ML-r²SCAN gives Ag3NbS4 in #215 a hole effective mass m_h* of 0.9 m0.

ML-r²SCAN gives Y4GeO8 in #62 an isotropic average of the lattice thermal conductivity tensor at room temperature without isotopic disorder (phonon Boltzmann equation, r2SCAN meta-GGA) of 3 W/(m·K).

ML-r²SCAN gives the (1 1 5) face of Cs2In7Ga4BiSb4 in #115 a work function of 3.7 eV.

ML-r²SCAN gives Mg2MoZn in #123 a free-carrier plasma frequency of 4.6 eV.

ML-r2SCAN+rVV10 predicts that Mg8Hg2Se5S5 in #166 has an electron band mass of 0.26 m0.

ML-r2SCAN+rVV10 gives CdMgS2 in #11 a bulk modulus B of 61 GPa.

ML-r2SCAN with HSE06 band edges predicts that an Al_Hf center in Na2HfSi2O7 in #2 (in the growth that favours it most) (remark: further charges may be stable) has a defect formation energy E^f for a mid-gap Fermi level of 0.7 eV.

ML-r²SCAN predicts that In2SiF6 in #186 has a predicted energy band gap of 4.1 eV.

ML-r²SCAN gives Tm5VS5 in #12 a shear elastic modulus of 57 GPa.

ML-r2SCAN+rVV10 predicts that a-Al0.41Te0.31Hf0.23Y0.05O0.71N0.71 (remark: a learned potential made the glass) has an energy of formation ΔE_f of -1.9 eV/atom.

ML-r2SCAN+rVV10 gives the WSi2(110)/monolayer HfSe2 junction a rigid work of separation of 0.8 J/m2.

ML-r2SCAN+rVV10 predicts that Fd-3m Pd13Te3(100) on Cmcm La3TaO7(110) (remark: this method failed a lab check) has a work of separation per unit area of 1.2 J/m2.

an ML model of the study of adsorption in HSE06+D4 (starting from r2SCAN's structures) predicts that the (11-20) surface of CoPd6B3 in P63mc has a S adsorption energy (HSE06+D4) of -1.8 eV.

ML-r²SCAN gives AgSbTeO6 in P-31c (at 300 K) an isotope-pure lattice thermal conductivity (LTC) of 4 W/(m·K).

ML-r2SCAN+rVV10 predicts that HfGeTe4 in #64 has a hole effective mass m_h* of 0.4 m0.

ML-r2SCAN+rVV10 with HSE06 band edges predicts that AlF3(01-12) (R-3c) contacted by V5Si3(110) (I4/mcm) (remark: this method failed a lab check) has an n-SBH of 3.0 eV.